These calculated values have been blurred a little, so none is exact.

For the H-C pair (Hᵢ–C_O) in bixbyite indium oxide (remark: the host may rearrange around C_O–H_i(+3)), we find the approximate HSE06 hybrid DFT metastable transition level below conduction band (+3/+2) to be 0.2 eV.
The short answer is that the approximate HSE06 hybrid DFT metastable transition level below conduction band (-2/-3) for the Ta-Sr pair (Ta_Hf–Sr_Hf) in hafnium oxide (Pca2₁, no. 29) is about 1.0 eV.
In this work, the metastable transition level below conduction band (+2/+1) for the H-Ta pair (Hᵢ–Ta_Zr) in monoclinic zirconia at the approximate HSE06 hybrid DFT level is about 1.1 eV.
Turning to the Cl-C pair (Cl_O–C_O) in baddeleyite (zirconia) (remark: the host may rearrange around C_O–Cl_O(+7); C_O–Cl_O(+7) may not be converged; a level of C_O–Cl_O may be missing), the approximate HSE06 hybrid DFT metastable transition level below conduction band (+7/+6) amounts to about 2.58 eV.
The metastable transition level below conduction band (+3/+2) obtained with approximate HSE06 hybrid DFT for the O-W pair (Oᵢ–W_In) in IGZO (P2/m, no. 10, ordered mixed crystal) is about 1.62 eV.
With the approximate HSE06 hybrid DFT functional, the metastable transition level below conduction band (+2/+1) for the Si-Si pair (Si_Sc–Si_Sc) in C-type scandium oxide works out to about 0.6 eV.
In this work, the metastable transition level below conduction band (0/-1) for the vacancy-F pair (V_Sr–F_O) in antiferrodistortive strontium titanate (remark: sensitive to the host's soft mode; the perfect host can distort, which the reference lacks) at the approximate HSE06 hybrid DFT level is about 3.09 eV.
